Estimates for ideal, clean interfaces

Fm-3m ScS(100) on P-421m AgYTe2(001) was studied in ML-predicted r²SCAN+rVV10 (remark: this method failed a lab check: work of separation), where its work per unit area to separate the interface into two free surfaces equals 0.55 J/m^2. Within ML-predicted r²SCAN+rVV10, rhombohedral LaAlO$_{3}$(01$\bar{1}$2) deposited on monoclinic BiO$_{2}$(100) is found to have a work per unit area to separate the interface into two free surfaces of 2.47 J/m^2. hexagonal La(0001) deposited on tetragonal LuPO$_{4}$(110) was studied in ML-predicted r²SCAN+rVV10 (remark: this method failed a lab check: work of separation), where its work per unit area to separate the interface into two free surfaces equals 1.07 J/m^2. Within ML-predicted r²SCAN+rVV10, zircon-type HfSiO$_{4}$(110) deposited on tetragonal SrHCl(001) is found to have a work per unit area to separate the interface into two free surfaces of 0.28 J/m^2. fcc Pt(111) deposited on SiO$_{2}$(001) [P4$_{1}$2$_{1}$2] was studied in ML-predicted r²SCAN+rVV10 (remark: this method failed a lab check: work of separation), where its work per unit area to separate the interface into two free surfaces equals 1.64 J/m^2. Within ML-predicted r²SCAN+rVV10, L21 Co$_{2}$FeAl(100) deposited on mullite-type Bi$_{2}$Al$_{4}$O$_{9}$(001) (remark: this method failed a lab check: work of separation) is found to have a work per unit area to separate the interface into two free surfaces of 0.99 J/m^2. Within ML-predicted r²SCAN+rVV10, tetragonal MnF$_{2}$(110) deposited on fluorite CaF$_{2}$(110) is found to have a work per unit area to separate the interface into two free surfaces of 0.69 J/m^2. monoclinic Ni$_{3}$Sn$_{4}$(100) deposited on tetragonal TaAs(103) was studied in ML-predicted r²SCAN+rVV10, where its work per unit area to separate the interface into two free surfaces equals 2.22 J/m^2. pyrite-type CuS$_{2}$(110) deposited on marcasite-type NiSb$_{2}$(110) was studied in ML-predicted r²SCAN+rVV10, where its work per unit area to separate the interface into two free surfaces equals 1.28 J/m^2. Within ML-predicted r²SCAN+rVV10, c-BN(100) deposited on cubic CsF(110) is found to have a work per unit area to separate the interface into two free surfaces of 0.56 J/m^2. Cmcm ZrTe5(010) on Fddd TiSi2(111) was studied in ML-predicted r²SCAN+rVV10, where its work per unit area to separate the interface into two free surfaces equals 0.48 J/m^2. hexagonal MoS$_{2}$(0001) deposited on rhombohedral YOF(0001) was studied in ML-predicted r²SCAN+rVV10, where its work per unit area to separate the interface into two free surfaces equals 0.31 J/m^2. Within ML-predicted r²SCAN+rVV10, cubic Ir(100) deposited on hexagonal Co(10$\bar{1}$0) is found to have a work per unit area to separate the interface into two free surfaces of 4.81 J/m^2. fcc Al(111) deposited on monoclinic HfZrO$_{4}$(001) [ferroelectric hafnia (100)] was studied in ML-predicted r²SCAN+rVV10 (remark: this method failed a lab check: work of separation), where its work per unit area to separate the interface into two free surfaces equals 1.18 J/m^2. Cmcm ZrSi2(001) on Fd-3m LaRh2(110) was studied in ML-predicted r²SCAN+rVV10, where its work per unit area to separate the interface into two free surfaces equals 3.87 J/m^2. Within ML-predicted r²SCAN+rVV10, fcc Ni(111) deposited on hexagonal Na$_{3}$P(10$\bar{1}$0) (remark: this method failed a lab check: work of separation) is found to have a work per unit area to separate the interface into two free surfaces of 1.32 J/m^2. Within ML-predicted r²SCAN+rVV10, hexagonal Ru(10$\bar{1}$1) deposited on hexagonal Pd$_{2}$Si(10$\bar{1}$0) is found to have a work per unit area to separate the interface into two free surfaces of 4.26 J/m^2. Within ML-predicted r²SCAN+rVV10, bcc Li(110) deposited on MAX-phase V$_{2}$GaC(0001) is found to have a work per unit area to separate the interface into two free surfaces of 2.14 J/m^2. hexagonal Co(10$\bar{1}$1) deposited on cubic Fe(100) was studied in ML-predicted r²SCAN+rVV10, where its work per unit area to separate the interface into two free surfaces equals 4.62 J/m^2. Within ML-predicted r²SCAN+rVV10, P6/mmm LaZn5(10-10) on Pca21 Bi2MoO6(100) (remark: this method failed a lab check: work of separation) is found to have a work per unit area to separate the interface into two free surfaces of 2.35 J/m^2. the Nb₃Pt (110) [Pm3̄n]/K₂PtCl₄ (001) [P4/mmm] interface was studied in ML-predicted r²SCAN+rVV10 (remark: this method failed a lab check: work of separation), where its work per unit area to separate the interface into two free surfaces equals 1.7 J/m^2. Within ML-predicted r²SCAN+rVV10, antiperovskite K$_{3}$AuO(110) deposited on cubic ZrO$_{2}$(110) is found to have a work per unit area to separate the interface into two free surfaces of 1.36 J/m^2. P6/mmm MgB2(10-11) on Pnnm CuSe2(010) was studied in ML-predicted r²SCAN+rVV10, where its work per unit area to separate the interface into two free surfaces equals 1.8 J/m^2. C2/c Cu6Sn5(001) on F-43m GaSb(110) was studied in ML-predicted r²SCAN+rVV10 (remark: this method failed a lab check: work of separation), where its work per unit area to separate the interface into two free surfaces equals 1.16 J/m^2. rhombohedral RbYS$_{2}$(0001) deposited on trigonal CaMg$_{2}$Sb$_{2}$(0001) was studied in ML-predicted r²SCAN+rVV10, where its work per unit area to separate the interface into two free surfaces equals 0.18 J/m^2. Pm-3m KZnF3(110) on P42/mnm SnO2(110) was studied in ML-predicted r²SCAN+rVV10, where its work per unit area to separate the interface into two free surfaces equals 1.37 J/m^2. Within ML-predicted r²SCAN+rVV10, orthorhombic GeS(001) deposited on orthorhombic RbO(001) is found to have a work per unit area to separate the interface into two free surfaces of 0.29 J/m^2. P6/mmm TiB2(10-12) on Im-3m Ta(100) was studied in ML-predicted r²SCAN+rVV10, where its work per unit area to separate the interface into two free surfaces equals 4.53 J/m^2. Within ML-predicted r²SCAN+rVV10, bcc Na(110) deposited on cubic Pd$_{3}$Sn(100) is found to have a work per unit area to separate the interface into two free surfaces of 1.76 J/m^2. C40 TaGe$_{2}$(10$\bar{1}$0) deposited on cubic GaSb(110) was studied in ML-predicted r²SCAN+rVV10 (remark: this method failed a lab check: work of separation), where its work per unit area to separate the interface into two free surfaces equals 1.5 J/m^2. Within ML-predicted r²SCAN+rVV10, tetragonal Ir$_{3}$Si(001) deposited on tetragonal CaMoO$_{4}$(001) (remark: this method failed a lab check: work of separation) is found to have a work per unit area to separate the interface into two free surfaces of 1.22 J/m^2. L12 ScRh$_{3}$(100) deposited on antifluorite Li$_{2}$O(111) was studied in ML-predicted r²SCAN+rVV10 (remark: this method failed a lab check: work of separation), where its work per unit area to separate the interface into two free surfaces equals 1 J/m^2.